Formula  Space group  Case  Theory  Remark  Result
tetragonal BaCd2Si3BWN9  I-42d  vacancy-mediated cadmium self-diffusion, ion charge: 2, path: the easiest  ML-HSE06 on a learned potential's paths  -  activation energy for migration 1.26 eV
Cs3Rb2ReO6  C2/m  -  ML-DFT-r2SCAN  -  compression modulus 44.6 GPa
Ru3Zn/a-Al2O3 interface  -  -  ML-DFT-r2SCAN  a learned potential made the glass  work per unit area to separate the interface without relaxation 1.28 J/m^2
interface of ZnCdSe (Zn fraction 0.375) with Zn0.125Mg0.875S0.375Se0.625 on a (001) InP substrate  -  -  ML-HSE06 + spin-orbit coupling  this method failed a lab check  hole barrier from Zn0.375Cd0.625Se into Zn0.125Mg0.875S0.375Se0.625 0.87 eV
La2O3-doped SiO2 glass (14.9 mol% La2O3)  -  -  ML-DFT-r2SCAN  a learned potential made the glass  static dielectric constant 8.4
YB2 on CdZnTe2(001)  -  -  ML-r2SCAN with HSE06 band edges  this method failed a lab check  electron Schottky barrier 0.50 eV
MgIn contact on AlAs(001)  -  -  ML-DFT-r2SCAN  -  specific interfacial energy 0.35 J/m^2
La2ScInO6  P21/c  Sc on La's site  ML-DFT-HSE06  further charges may be stable  E(+/0) - E_VBM 0.56 eV
(110) triclinic C22H42 surface  P-1  from the bulk band edges  ML-DFT-r2SCAN  -  valence band maximum below the vacuum level 5.22 eV
Ra6AgS5  P21/m  (10-2) surface  ML-r2SCAN+rVV10  -  WF 1.93 eV
orthorhombic Rb2BaGeSe4  I222  carbon substitutional on selenium  ML-r2SCAN+rVV10 with HSE06 band edges  further charges may be stable  E(0/-) - E_VBM 1.87 eV
(112) tetragonal iridium germanide Ir4Ge5 surface  P-4c2  -  ML-RPBE  -  adsorption energy of atomic hydrogen at the GGA-RPBE level -0.41 eV